crystal; space group; case; theory; percentage contribution of tunneling to thermal conductivity
W6Fe4Ti2O23; Cmcm, No. 63; absolute temperature 300 K; ML-r2SCAN+U; 12.0